Estimates, from a fitted model

Columns: ML-estimated static dielectric constant ε(0); ML-estimated volume per atom [Å³]; ML-estimated enthalpy of formation ΔH_f [eV/atom]; ML-estimated fundamental gap [eV]
Li4Mn3O6 = 13 9.22 -2.16 2.21
SrCa2P2F16 = 5.6 13.52 -3.51 10.36
FeNa3O6 = 7.9 12.92 -1.29 1.58
Ba5V3O12(O2) = 14 15.89 -3.04 3.48
GdHS2O8 = 7.3 11.87 -2.11 7.02
NdSmNiO4 = 24 12.77 -3.01 3.23
TbGaO3 [#62] = 18 11.17 -3.12 5.11
Mn0.1Cd0.9F2 = 8 13.19 -2.49 5.98
MnNb2Pb3O9 = 80 13.66 -2.16 2.36
LaTaTiS6 = 42 21.6 -1.59 0.83
Ca3Mg0.3Be0.7O4 = 12 12.60 -3.20 6.35
LiGeBTe4 = 12 27.3 -0.26 0.89
Zr0.58Y0.42O1.893 = 30 12.82 -3.84 4.87
K3CaSm3O7 = 15 16.96 -3.03 5.25
Ru2WO6 = 23 10.75 -1.50 0.70
I2O7 = 7.6 14.39 -0.14 3.11